Properties predicted by machine learning for real and hypothetical materials (not simulated directly):

Calculations on P6$_3$/mmc MoTe$_2$(0001) with a R3m NiS(11-20) overlayer, coincidence cell 2 with ML-r2SCAN+rVV10 yield a minimum interfacial distance of 3.2 angstrom.
Calculations on V2WRu in P4/mmm with ML-r2SCAN meta-GGA yield a minimum unscreened plasma frequency of 4.5 eV.